At the ML-r2SCAN+rVV10 level, a neutral Se-site vacancy (V_Se) in Sc2GeSe4 (R-3m) (Se-rich chemical potentials) shows an E_form of 3.24 eV.

At the ML-r2SCAN level, a neutral Co-site vacancy (V_Co) in CoC (cobalt monocarbide) (Pnma) (Co-rich chemical potentials) shows an E_form of 1.55 eV.